Estimates from a network trained on simulations for possibly hypothetical materials

Compound	Symmetry	System	Functional	Remark	Result
CdS(0001) contacted by Pt	-	-	ML-r2SCAN meta-GGA	-	interfacial energy 0.8 J/m²
phoenicochroite (Pb2CrO5)	-	-	ML-r2SCAN meta-GGA	without LO-TO splitting	maximum zone-center phonon frequency (no LO-TO splitting) 925 cm^-1
C8H10Br3NO8Ru	P-1	-	ML-r2SCAN+rVV10	-	effective mass of a hole (m*_h) 11 m₀
GeO2(10-11) [P3121] deposited on CaAg(010) [Cmcm]	-	-	ML-r2SCAN+rVV10	this method failed a lab check	W_sep 2.7 J/m²
SiSeS	P21/c	Te on Si's site, in the growth that favours it most	ML-r2SCAN+rVV10 with HSE06 band edges	further charges may be stable	formation energy with the Fermi level at midgap 1.7 eV
amorphous Sr67Hf33 oxynitride with 25% N	-	-	ML-r2SCAN+rVV10	a learned potential made the glass	density (d) 6.0 g/cm³
amorphous SiO2/HfO2 with a mixed-oxide dipole layer (50% Ac, 50% Y)	-	-	ML-r2SCAN meta-GGA	a learned potential made the glass; this method failed a lab check; the HfO2 is largely crystalline	Vth change -0.52 V
amorphous SiO2/HfO2 with an oxide layer of 75% In and 25% Ta	-	-	ML-r2SCAN meta-GGA	a learned potential made the glass; this method failed a lab check; the HfO2 is largely crystalline	Vth change -0.12 V